{"formula": "FeVO3", "sg": "R3c", "xc": "ML-r2SCAN+U", "remark": "without LO-TO splitting", "highest-frequency Γ mode without LO–TO splitting [cm^-1]": 686}